The numbers that follow are not calculations or measurements: all are machine-learned estimates of what the specified method would give. Some random noise has been added.

Applied to an interstitial Nb atom with interstitial Pd as its nearest neighbour in In2O3 (Ia-3), surrogate HSE06 gives the neutral-state binding energy as about 1.68 eV.
Estimated incremental interstitial binding energy for the complex formed when Mo at an interstitial site joins a vacancy with four Be on neighbouring lattice sites in Si (remark: all defects neutral) (surrogate HSE06): 2.5 eV.
For a single Cu atom replacing Ge and substitutional Co on the Ge site on neighbouring sites in Ge (Fd-3m) (remark: all defects neutral), the pair binding energy at the surrogate HSE06 level of theory is about -0.05 eV.
Density functional theory with surrogate HSE06 puts the binding energy (drop in energy from two distant neutral defects to one neutral pair) for one Na atom in an interstitial position with the Na interstitial as its nearest neighbour in Ge at 0.8 eV.
Entry for a single Be atom replacing Ge directly beside one Cu atom in place of a host Si atom in SiGe, ordered as zinc blende (the real alloy is random): surrogate HSE06 binding energy (energy released when two neutral defects form a neutral pair) = about 0.8 eV.
Next is a cluster of two N and two Al substituted next to a vacancy in Ge (Fd-3m), where surrogate HSE06 puts the total binding energy (neutral cluster relative to all its separate neutral parts, positive if bound) at about 3.52 eV.
If surrogate r2SCAN is used for the Cr(110)/Ni2Si(100) (Co2Si structure) boundary decorated with 1.2e15 O atoms per square centimetre (remark: not checked against measurements), the resulting relaxed work of adhesion is 0.96 J/m2.
